Estimates for ideal, clean interfaces

According to ML-r²SCAN+rVV10, Fm-3m Cu(110) on I-42d CuBSe2(101) (remark: this method failed a lab check: work of separation) has a work per unit area to separate the interface into two free surfaces of 1.9 J m⁻². At the ML-r²SCAN+rVV10 level, hexagonal GaS(0001)/tetragonal Ag2BaGeS4(110) shows a work per unit area to separate the interface into two free surfaces of 0.4 J m⁻². According to ML-r²SCAN+rVV10, P63/mmc TlInS2(0001) on P-3m1 Pr2O2S(0001) has a work per unit area to separate the interface into two free surfaces of 0.3 J m⁻². According to ML-r²SCAN+rVV10, cubic ScPt(110)/marcasite-type CuSe2(001) has a work per unit area to separate the interface into two free surfaces of 2.6 J m⁻².